Surrogate-model predictions

[ML-r2SCAN+rVV10] tetragonal MoO₂(100) with a Mo₅Ge₃(101) overlayer: interfacial work of separation = 2.4 J m-2
[ML-r2SCAN+rVV10] V₃B₄(110) with a NbTe₄(100) overlayer: interfacial work of separation = 1.3 J m-2
[ML-r2SCAN+rVV10] NaTmS₂(0001) with a Pd₂Si(0001) overlayer (remark: this method failed a lab check: work of separation): interfacial work of separation = 0.8 J m-2
[ML-r2SCAN+rVV10] P6422 TaSi2(10-11) on I4/mcm Nb5Si3(110): interfacial work of separation = 4 J m-2
[ML-r2SCAN+rVV10] ScSb(100) with a TiSb₂(110) overlayer: interfacial work of separation = 1.1 J m-2
[ML-r2SCAN+rVV10] TiAl(101)–Ta-ended tungsten carbide-structured TaN(101̄1) interface (remark: this method has passed no lab check, and failed one on pairs that react): interfacial work of separation = 3.9 J m-2
[ML-r2SCAN+rVV10] TiC(100) with a LaZn₅(101̄0) overlayer: interfacial work of separation = 2.3 J m-2
[ML-r2SCAN+rVV10] TbN(100) with a body-centered cubic W(110) overlayer (remark: this method failed a lab check: work of separation): interfacial work of separation = 2.6 J m-2
[ML-r2SCAN+rVV10] AlSb(110) with a CoGa₃(100) overlayer (remark: this method failed a lab check: work of separation): interfacial work of separation = 1.4 J m-2
[ML-r2SCAN+rVV10] Fd-3m Ge(111) on P63/mmc WSe2(0001): interfacial work of separation = 0.4 J m-2
[ML-r2SCAN+rVV10] NaHF₂(112̄0) with a MoSi₂(001) overlayer (remark: this method failed a lab check: work of separation): interfacial work of separation = 0.7 J m-2
[ML-r2SCAN+rVV10] Fm-3m PbTe(111) on P-3m1 La2O2S(0001): interfacial work of separation = 0.3 J m-2
[ML-r2SCAN+rVV10] Pd(111)–MoSi₂(110) interface (remark: this method has passed no lab check, and failed one on pairs that react): interfacial work of separation = 4.2 J m-2
[ML-r2SCAN+rVV10] ZnAs₂(100) with a RbAlF₄(001) overlayer: interfacial work of separation = 0.2 J m-2
[ML-r2SCAN+rVV10] KMgF₃(110) with an YbPd(111) overlayer (remark: this method failed a lab check: work of separation): interfacial work of separation = 0.9 J m-2
[ML-r2SCAN+rVV10] PrOCl(001) with a ZnSb₂O₆(100) overlayer: interfacial work of separation = 0.6 J m-2